Estimates, from a fitted model

For each compound: ML-estimated bandgap [eV]; ML-estimated highest zone-center phonon frequency [cm⁻¹]
NaYSiSe4 | 2.70 429
TiLaRbO4 | 4.15 774
ZrPb2F8 | 5.38 554
CdEuGeSe3.8Te0.2 | 2.17 271
AgAsBaO3 | 2.90 712
Ca3As2 | 1.56 243
HgAg4Ge2O0.7S6.3 (Cc) | 1.80 569
TlBaSbS3 | 2.12 318
K3Ag2Rh3S3O16 | 2.35 1120
Fe3Se4Cl5O9.9Tb0.1 | 2.38 830
AlLiSrSb2 | 0.90 365
BrLa0.5Nd0.5O | 4.98 472
TlH5N4O6F3 | 4.02 2758
Ag3Sc3CsAsS9 | 1.78 393
HgSb2Se4 | 1.05 219
AuBiNiSe3 (P2_12_12_1, #19) | 0.50 233
Ca7P10 | 1.65 453
NaN2ClO4 (F222, #22) | 3.55 1583
BPb6Br0.5Cl0.5O7 | 2.92 1044
Al4MnClO4 | 2.64 753
InMn3CsSe5 | 1.96 254
BN0.25As0.75 | 1.28 963
Cs0.85Rb0.15SnI3 | 1.32 98.2
Cu2CdGe0.6Sn0.4Se4 | 1.10 268
CaGaYSe4 (P4/nbm, #125) | 2.26 281
MoS1.22Te0.78 (P6_3/mmc, #194) | 1.49 435
CrAgTe2 | 0.04 230
BaFeSO | 1.20 584
Cs2Sm2MgCd3Se8 | 2.35 258
YbSCl | 2.94 310
Rb3AlTe3 | 2.78 295
SeBr2O6 | 3.39 904